Machine-learning estimates, not calculations

## cubic YMg(110) on a tetragonal Sn(100) substrate
surrogate r2SCAN+rVV10 results
work of separation W<sub>sep</sub>: 2.07 J m-2

## hexagonal Nb<sub>5</sub>N<sub>6</sub>(10-10) on a cubic Ag(100) substrate
surrogate r2SCAN+rVV10 results
work of separation W<sub>sep</sub>: 2.24 J m-2

## cubic LaNi<sub>2</sub>(111) on a cubic Ti<sub>3</sub>AlC(111) substrate
surrogate r2SCAN+rVV10 results
work of separation W<sub>sep</sub>: 2.99 J m-2

## cubic Fe<sub>3</sub>Al(111) on a cubic GaAs(111)B substrate
surrogate r2SCAN+rVV10 results
remark: this method failed a lab check: work of separation
work of separation W<sub>sep</sub>: 2.77 J m-2

## R-3c Cr2O3(0001) on Fd-3m C(100)
surrogate r2SCAN+rVV10 results
work of separation W<sub>sep</sub>: 3.43 J m-2

## hexagonal Tc(0001) on a hexagonal Ru<sub>7</sub>B<sub>3</sub>(0001) substrate
surrogate r2SCAN+rVV10 results
work of separation W<sub>sep</sub>: 5.38 J m-2

## hexagonal Ti<sub>5</sub>Si<sub>3</sub>(10-10) on a hexagonal FeSn(10-10) substrate
surrogate r2SCAN+rVV10 results
work of separation W<sub>sep</sub>: 2.92 J m-2

## hexagonal HfB<sub>2</sub>(11-20) on an orthorhombic Sr<sub>2</sub>Sn(001) substrate
surrogate r2SCAN+rVV10 results
remark: this method failed a lab check: work of separation
work of separation W<sub>sep</sub>: 1.85 J m-2

## tetragonal Mn<sub>2</sub>Au(001) on a cubic BP(110) substrate
surrogate r2SCAN+rVV10 results
remark: this method failed a lab check: work of separation
work of separation W<sub>sep</sub>: 2.63 J m-2

## cubic Ge(111) on an orthorhombic CaNb<sub>2</sub>O<sub>4</sub>(010) substrate
surrogate r2SCAN+rVV10 results
work of separation W<sub>sep</sub>: 1.38 J m-2

## Pm-3n Mo3Si(110) on Fm-3m Rh(111)
surrogate r2SCAN+rVV10 results
work of separation W<sub>sep</sub>: 5.06 J m-2

## Pm-3n Mo3Ge(100) on Fm-3m GeTe(100)
surrogate r2SCAN+rVV10 results
remark: this method failed a lab check: work of separation
work of separation W<sub>sep</sub>: 2.83 J m-2

## tetragonal Mo<sub>5</sub>Si<sub>3</sub>(101) on a TiSi<sub>2</sub>(001) [Fddd] substrate
surrogate r2SCAN+rVV10 results
work of separation W<sub>sep</sub>: 3.85 J m-2

## rhombohedral NiS(02-21) on a rhombohedral NaYS<sub>2</sub>(0001) substrate
surrogate r2SCAN+rVV10 results
remark: this method failed a lab check: work of separation
work of separation W<sub>sep</sub>: 0.51 J m-2

## hexagonal Ti(10-10) on a cubic YP(100) substrate
surrogate r2SCAN+rVV10 results
work of separation W<sub>sep</sub>: 2.48 J m-2

## rhombohedral Ni<sub>3</sub>Se<sub>2</sub>(10-11) on a tetragonal ZnIn<sub>2</sub>Se<sub>4</sub>(100) substrate
surrogate r2SCAN+rVV10 results
remark: this method failed a lab check: work of separation
work of separation W<sub>sep</sub>: 0.62 J m-2

## cubic LiTl(100) on a cubic Li<sub>2</sub>S(111) substrate
surrogate r2SCAN+rVV10 results
remark: this method failed a lab check: work of separation
work of separation W<sub>sep</sub>: 0.71 J m-2

## monoclinic HfTe<sub>3</sub>(001) on a tetragonal ZnIn<sub>2</sub>Se<sub>4</sub>(100) substrate
surrogate r2SCAN+rVV10 results
remark: this method failed a lab check: work of separation
work of separation W<sub>sep</sub>: 0.22 J m-2

## cubic Ni(100) on a cubic NiSi<sub>2</sub>(110) substrate
surrogate r2SCAN+rVV10 results
work of separation W<sub>sep</sub>: 4.31 J m-2

## I-42d CuAlTe2(001) on R3m MoS2(0001)
surrogate r2SCAN+rVV10 results
work of separation W<sub>sep</sub>: 0.2 J m-2

## C2/m Pt3Si(110) on P63/mmc Er(0001)
surrogate r2SCAN+rVV10 results
work of separation W<sub>sep</sub>: 4.53 J m-2

## I4/m Ti5Se4(100) on Pnma Ca3SiO(100)
surrogate r2SCAN+rVV10 results
remark: this method failed a lab check: work of separation
work of separation W<sub>sep</sub>: 0.66 J m-2

## tetragonal CrO<sub>2</sub>(110) on a tetragonal SmSF(001) substrate
surrogate r2SCAN+rVV10 results
remark: this method failed a lab check: work of separation
work of separation W<sub>sep</sub>: 0.89 J m-2

## tetragonal CuAu(110) on a hexagonal LaZn<sub>5</sub>(0001) substrate
surrogate r2SCAN+rVV10 results
work of separation W<sub>sep</sub>: 2.91 J m-2